formula & space group & method & G [GPa] \\
\hline
Mg6Se5O & P31m & ML-r2SCAN & 19.7 \\
Ge$_{10}$H$_{8}$N$_{2}$O$_{4}$Zn & P$\bar{1}$ & ML-r2SCAN+rVV10 & 11.7 \\
Rb$_{2}$V$_{2}$GaCuO$_{8}$ & I4/mmm & ML-r2SCAN & 31.9 \\
Ce(CN$_{2}$)Br & P2$_{1}$/m & ML-r2SCAN+rVV10 & 27.9 \\
antiperovskite Na$_{3}$HTe & - & ML-r2SCAN+rVV10 & 21.6 \\
LiY(SeO$_{4}$)$_{2}$ & I$\bar{4}$ & ML-r2SCAN & 46.6 \\
V3CrP2Se8S4 & I4/mmm & ML-r2SCAN & 16.6 \\
PdCo$_{5}$ & P$\bar{3}$m1 & ML-r2SCAN+rVV10 & 96 \\